These calculated values have been blurred a little, so none is exact.

For reference, the approximate r2SCAN+rVV10 with HSE06 band edges valence-band edge of HfO$_2$ above that of AlGaAs$_2$ for HfO$_2$(001) (P4$_2$/nmc)/AlGaAs$_2$(001) (P$\bar{4}$m2) [zincblende (100)] is about -4.28 eV.
For the valence-band edge of MgGeAs$_2$ above that of SmSF of I-42d MgGeAs2(001) on P4/nmm SmSF(001) (remark: 4f levels left out), approximate r2SCAN+rVV10 with HSE06 band edges yields 2.05 eV.
What does approximate r2SCAN+rVV10 with HSE06 band edges give for the valence-band edge of LaOS above that of MgGeAs$_2$ of LaOS(201) (Cmce)/MgGeAs$_2$(001) (I$\bar{4}$2d)? about -1.01 eV.
Evaluating the valence-band edge of AlInP$_2$ above that of SrS$_2$ for AlInP$_2$(001) (P$\bar{4}$m2) [zincblende (100)]/SrS$_2$(112) (I4/mcm) with approximate r2SCAN+rVV10 with HSE06 band edges gives 0.3 eV.
What does approximate r2SCAN+rVV10 with HSE06 band edges give for the valence-band edge of Sc$_2$S$_3$ above that of InP of Fddd Sc2S3(001) on F-43m InP(110)? about -0.49 eV.
In the case of BaMoO$_4$(001) (I4$_1$/a)/MoSe$_2$(0001) (P6$_3$/mmc), the valence-band edge of BaMoO$_4$ above that of MoSe$_2$ from approximate r2SCAN+rVV10 with HSE06 band edges is about -2.89 eV.
This section concerns TlInSe$_2$(100) (I4/mcm)/La$_4$O$_4$Se$_3$(100) (Amm2), whose valence-band edge of TlInSe$_2$ above that of La$_4$O$_4$Se$_3$ in approximate r2SCAN+rVV10 with HSE06 band edges is about -0.4 eV.
We report the approximate r2SCAN+rVV10 with HSE06 band edges valence-band edge of ZnSe above that of La$_2$O$_2$Te for F-43m ZnSe(110) on I4/mmm La2O2Te(101) as -2.28 eV.
For reference, the approximate r2SCAN+rVV10 with HSE06 band edges valence-band edge of V$_2$O$_5$ above that of HfO$_2$ for V$_2$O$_5$(001) (P2$_1$/m)/HfO$_2$(101) (P4$_2$/nmc) is -1.5 eV.
The entry for InGaO$_3$(0001) (P6$_3$/mmc)/MgF$_2$(101) (P4$_2$/mnm) records the approximate r2SCAN+rVV10 with HSE06 band edges valence-band edge of InGaO$_3$ above that of MgF$_2$ as about 2.13 eV.
Using approximate r2SCAN+rVV10 with HSE06 band edges, we find that the valence-band edge of MoTe$_2$ above that of GeS for MoTe$_2$(0001) (P6$_3$/mmc)/GeS(100) (Pnma) is -0.1 eV.
According to approximate r2SCAN+rVV10 with HSE06 band edges, the valence-band edge of Bi$_2$Te$_3$ above that of BaTiO$_3$ for Bi$_2$Te$_3$(0001) (R$\bar{3}$m)/BaTiO$_3$(010) (Amm2) equals 1.86 eV.
Checked the approximate r2SCAN+rVV10 with HSE06 band edges valence-band edge of ZnGa$_2$O$_4$ above that of ZnSnAs$_2$ for ZnGa$_2$O$_4$(100) (Fd$\bar{3}$m)/ZnSnAs$_2$(100) (I$\bar{4}$2d) and got about -3.32 eV.
For P-3m1 AgScSe2(10-10) on Cmc21 Ag2GeS3(010), approximate r2SCAN+rVV10 with HSE06 band edges gives the valence-band edge of AgScSe$_2$ above that of Ag$_2$GeS$_3$ as about 0.39 eV.
Question: For BaNiF$_6$(10$\bar{1}$0) (R$\bar{3}$m)/HfZrO$_4$(001) (P2$_1$) [ferroelectric hafnia (100)], what is the valence-band edge of BaNiF$_6$ above that of HfZrO$_4$ in approximate r2SCAN+rVV10 with HSE06 band edges? Answer: -2.4 eV.
At the approximate r2SCAN+rVV10 with HSE06 band edges level, the valence-band edge of CdSiAs$_2$ above that of CdS for I-42d CdSiAs2(110) on P63mc CdS(10-10) is about 1.58 eV.
For Al$_2$Ge$_2$O$_7$(11$\bar{1}$) (C2/c)/AlP(110) (F$\bar{4}$3m), the valence-band edge of Al$_2$Ge$_2$O$_7$ above that of AlP at the approximate r2SCAN+rVV10 with HSE06 band edges level of theory is about -2.76 eV.
